Ba2Ca3Y4S9O6 (Pmm2) by ML-hybrid DFT (HSE06) (remark: without LO-TO splitting) => highest-frequency Γ mode without LO–TO splitting 738 cm⁻¹
GaSb$_{0.875}$As$_{0.125}$/Al$_{0.75}$In$_{0.25}$As, strained to InP (001) by ML-HSE06+SOC (remark: this method failed a lab check) => conduction band step from GaAs$_{0.125}$Sb$_{0.875}$ to In$_{0.25}$Al$_{0.75}$As 0.00 eV
Ba$_2$GeO$_4$ (#62) by ML-DFT (r2SCAN) => effective mass of electrons 0.46 m₀
W$_3$O$_2$Se$_4$ (#187), O vacancy (V$_\text{O}$), in the growth that favours it most by ML-r2SCAN+rVV10 with HSE06 band edges (remark: further charges may be stable) => energy of defect formation with the Fermi level at the gap centre 1.74 eV
BaSr6Ca3 (P-1), (001) surface by ML-DFT (r2SCAN) => adsorption energy of CO calculated with the r²SCAN functional -1.63 eV
melt-quenched amorphous 44.5Al$_2$O$_3$·25SiO$_2$·11.7B$_2$O$_3$·18.8GeO$_2$ by ML-r2SCAN+rVV10 (remark: a learned potential made the glass) => density (d) 3.02 g/cm^3
Sr$_3$Ge$_2$P$_4$ (#14) by ML-r2SCAN+rVV10 => effective mass of electrons 0.57 m₀
BeSrSn (#216) by ML-DFT (r2SCAN) => estimated E$_g$ 0.17 eV